ML estimates for known or invented materials (not first-principles results).

We ran ML-r²SCAN on Lu3Zr on amorphous HfO2 with 4.5 O/nm² between them (remark: a learned potential made the glass) and found that its unrelaxed W$_{ad}$ is 4.13 J/m^2.

We ran ML-r²SCAN on AgTl on amorphous Al2O3 (remark: a learned potential made the glass) and found that its unrelaxed W$_{ad}$ is 0.30 J/m^2.